According to ML-HSE06, Ta3Tm2YN8 (#4) (remark: 4f levels left out) has a predicted energy gap of 1.40 eV. At the ML-HSE06 level, Al2BeSi2O8 (#132) shows a predicted energy gap of 7.16 eV. According to ML-HSE06, ScMn3S4 (#65) has a predicted energy gap of 2.00 eV. According to ML-HSE06, BiAu2CuO4 (#1) has a predicted energy gap of 1.25 eV. According to ML-HSE06, TlRbF4 (#127) has a predicted energy gap of 4.42 eV. At the ML-HSE06 level, P2Te3 (#173) shows a predicted energy gap of 1.42 eV. At the ML-HSE06 level, Cu3Lu2RbSe5 (#63) shows a predicted energy gap of 2.11 eV. According to ML-HSE06, Fe3YAs (#107) has a predicted energy gap of 0.00 eV. According to ML-HSE06, Rb7NaSbPb7Br25 (#221) has a predicted energy gap of 1.96 eV. According to ML-HSE06, Ca2MnB2O6 (#2) has a predicted energy gap of 4.80 eV. At the ML-HSE06 level, ordered Rb0.75Na0.25Br (#65) shows a predicted energy gap of 5.37 eV. At the ML-HSE06 level, Ca2As7I (#198) shows a predicted energy gap of 2.25 eV.